Estimated by a model fitted to DFT

SnO2 (P42/mnm), Br migration by the interstitial mechanism, rutile, charge +1 by ML-estimated HSE06 => migration energy 0.56 eV
SiC, Bi on C moving with a neighbouring V_C, q = +1, 3C by surrogate HSE06 => migration energy 6.66 eV
GeO2 (P42/mnm), La interstitial in charge state +3, rutile by estimated r2SCAN => activation energy for migration 1.49 eV
MoS2 (P63/mmc), Nb migration by the interstitial mechanism, bulk 2H, charge +1 by ML-predicted r2SCAN => migration barrier 1.32 eV
tetragonal ZrO2, +3 state of interstitial Cr atoms by ML-estimated r2SCAN => rate-limiting migration barrier 2.4 eV
ZnO (P63mc), diffusing Ru interstitials carrying total charge +1, wurtzite by ML-r2SCAN => activation energy for migration 0.91 eV
BeO, O-site Te with an adjacent O vacancy in charge state 0, wurtzite by ML-r2SCAN => kinetic barrier to long-range diffusion 5.55 eV
TiN (Fm-3m), Na_N–V_N pair, rock-salt by ML-r2SCAN => hopping barrier for long-range diffusion 3.4 eV